# Values estimated by a neural network for known or invented materials (not first-principles results)

ML-r2SCAN+rVV10 run on Co2MnSi(110) [Fm-3m] on NdB3O6(10-1) [C2/c] (remark: this method failed a lab check) finished: work of separation = 0.72 J/m²
ML-r2SCAN+rVV10 run on amorphous Mg74Ba26 oxynitride with 68% N (remark: a learned potential made the glass) finished: formation energy = -1.36 eV/atom
ML-r2SCAN run on LaCu2PuO2S2 in P4mm, #99 finished: estimated band gap = 0.48 eV
ML-r2SCAN run on SrIrSb in Pnma, #62 finished: plasma frequency = 3.28 eV
ML-r2SCAN run on ZnSiO3 in Fmmm finished: electronic permittivity by r2SCAN = 2.86
ML-r2SCAN run on YAlMo6HSe9 in P1, #1 finished: formation energy = -0.81 eV/atom
ML-r2SCAN+rVV10 run on Ba6PdP2(100) in C2/m, #12 finished: work function = 2.53 eV
ML-r2SCAN with HSE06 band edges run on GeSiS4 in I-4, #82, silicon on the germanium site (Si_Ge) (remark: further charges may be stable) finished: transition level above valence band (+1/0) = 0.20 eV
ML-r2SCAN run on Ni3GeHPt4 in Cmme, #67 finished: shear modulus = 69 GPa
ML-r2SCAN run on a-Fe0.62Zr0.18Hf0.11P0.09 (remark: a learned potential made the glass; the modulus is about 15% above a fully relaxed glass's) finished: Young's modulus = 120 GPa
ML-r2SCAN+rVV10 run on Be2Sn2C3 in I-4m2, #119 finished: formation energy = 0.26 eV/atom
ML-r2SCAN+rVV10 run on Pnma BaSi2O5(100) on R-3m GeSb2Te4(0001) (remark: this method failed a lab check) finished: work of separation = 0.22 J/m²